A machine-learned model estimated all of the following values to approximate the stated functional; they are not calculations or measurements. Some random noise has been added.

Within estimated HSE06, the total binding energy for a cluster of two N and one Al substituted next to a vacancy in silicon (remark: all defects neutral) comes to about 6.5 eV.
For reference, the estimated HSE06 pair binding strength (energy by which the neutral pair lies below its separate neutral constituents) for an extra B atom between lattice sites and an interstitial Mn atom on neighbouring sites in wurtzite GaN is 1.9 eV.
When LuSi on SiGe(001) with the Co interstitial at the interface (remark: an idealized interface) is treated with estimated r2SCAN, the bulk-to-interface segregation energy is about -1.3 eV.
In the estimated r2SCAN description of one Li atom in an interstitial position located at the Si(111)/Yb boundary (remark: an idealized interface), the interfacial segregation energy (energy at the preferred interface site, taking the semiconductor interior as zero) is -0.7 eV.
As for substitutional In where La2Ni3 (relaxed from COD 1540869) meets Ge(110) (remark: an idealized interface), the segregation energy (dopant energy at the best interface site minus that inside the semiconductor) with estimated r2SCAN comes out at about -0.3 eV.
Question: For a film of Ag(001) on TiN(001) (rock salt structure) with 12.4 atoms/nm² of Cl at the interface (remark: not checked against measurements), what is the interfacial work of separation (both surfaces relaxed, impurity retained by the one that binds it more strongly) in estimated r2SCAN? Answer: about 1.2 J/m².
The estimated r2SCAN number for the work of separation (relaxed separated slabs minus the joined interface, per unit area, with the impurity on its preferred side) of Na(110) on Ru-ended RuSi(111) (caesium chloride structure) with 1.50 ML of F trapped beneath the film (remark: not checked against measurements) is 0.84 J/m2.
Evaluating the attachment energy (one extra neutral interstitial joining a neutral cluster, positive if bound) for the Cu_i defect bound to the vacancy-centred SiV cluster in germanium with estimated HSE06 gives 3.8 eV.
In this work, the relaxed interfacial work of separation for an interface holding a sheet density of 8.7e14 N atoms per cm² between Al(111) and C40-type TaSi2(11-21) (remark: this method has passed no lab check, and failed one on pairs that react) at the estimated r2SCAN+rVV10 level is 1.50 J/m².
Using estimated r2SCAN, we find that the relaxed work of adhesion for the Sr(111)/Ta-ended Ta2N(10-11) (ε-Fe2N structure) junction incorporating Zr at an areal density of 11.3 nm^-2 (remark: not checked against measurements) is 1.3 J/m².
For reference, the estimated HSE06 pair binding energy (neutral charge states, negative if unbound) for interstitial vanadium paired with one Br atom in place of a host Ge atom at nearest-neighbour distance in germanium is 2.3 eV.
The estimated r2SCAN+rVV10 relaxed work of adhesion for the Al(111)-on-Si3N4(10-10) (β-silicon nitride structure) interface carrying Mn at an areal density of 6.8 nm^-2 (remark: this method failed its lab check) is 2.6 J/m2.
Here the defect-defect binding energy for a single Ag interstitial and Ga occupying one Al site in adjacent positions in the θ-Al2O3 lattice (remark: all defects neutral) is given by estimated HSE06 as about 1.22 eV.
Applied to TiN(001) on Fe2P-type Pd2Si(11-21) with an amount of S equivalent to 1/4 ML between them (remark: this method has passed no lab check, and failed one on pairs that react), estimated r2SCAN+rVV10 gives the relaxed interfacial work of separation as 1.3 J/m².
With the estimated r2SCAN functional, the bulk-to-interface segregation energy for an interface between Hf3Si2 and Si(001) containing a single Sb atom replacing Si (remark: an idealized interface) works out to about -0.8 eV.
